Surrogate-model predictions

P4/mmm SrNb4O6(001) on Pa-3 CuS2(100)
functional: ML-estimated r2SCAN+rVV10
work of separation: 1.7 J/m²

Ag3Sn(100) on an YRh2(111) substrate
functional: ML-estimated r2SCAN+rVV10
work of separation: 2.6 J/m²

VN(100) on a RbCaF3(100) substrate
functional: ML-estimated r2SCAN+rVV10
remark: this method failed a lab check: work of separation
work of separation: 0.5 J/m²

Ni3B(011) on a TiNb3O6(10-11) substrate
functional: ML-estimated r2SCAN+rVV10
remark: this method failed a lab check: work of separation
work of separation: 1.7 J/m²